Surrogate-model predictions

formula & method & remark & ideal work of separation [J m-2] \\
\hline
TiS₃(001) deposited on MnO₂(110) & estimated r2SCAN+rVV10 & - & 0.46 \\
Nb₃B₂(100) deposited on SrMg(111) & estimated r2SCAN+rVV10 & - & 2.5 \\
P-3m1 CaZn2As2(0001) on P-3m1 MgO2H2(0001) & estimated r2SCAN+rVV10 & - & 0.37 \\
CoSi(111) deposited on Ti₂InN(0001) & estimated r2SCAN+rVV10 & - & 5.13 \\
NiAs(10-10) deposited on Li₂S(111) & estimated r2SCAN+rVV10 & this method failed a lab check: work of separation & 0.42 \\
DyH₂(110) deposited on Ca(111) & estimated r2SCAN+rVV10 & - & 1.04 \\
MgAu(100) deposited on Ca₂Ge(001) & estimated r2SCAN+rVV10 & this method failed a lab check: work of separation & 1.74 \\
ZrRh₃(100) deposited on SrPd₂(100) & estimated r2SCAN+rVV10 & - & 3.24 \\
Ir₂Si(001) deposited on Bi₂TeO₅(100) & estimated r2SCAN+rVV10 & this method failed a lab check: work of separation & 1.07 \\
Pm-3m TiIr3(111) on Fd-3m HfW2(111) & estimated r2SCAN+rVV10 & - & 6 \\
Y₂C₃(100) deposited on MoC(10-10) & estimated r2SCAN+rVV10 & - & 3.01 \\
CuAl₂(110) deposited on TiRu(111) & estimated r2SCAN+rVV10 & - & 4.63 \\
P4/mmm CoPt(001) on I-42d MgSiAs2(101) & estimated r2SCAN+rVV10 & this method failed a lab check: work of separation & 3.13 \\
Cs(110) deposited on Co₂Si(001) & estimated r2SCAN+rVV10 & - & 1.08 \\
TiNb₃O₆(10-11) deposited on Zn₂V₂O₇(021) & estimated r2SCAN+rVV10 & - & 1.71 \\
KI(100) deposited on Sr₃Ti₂O₇(001) & estimated r2SCAN+rVV10 & - & 0.31 \\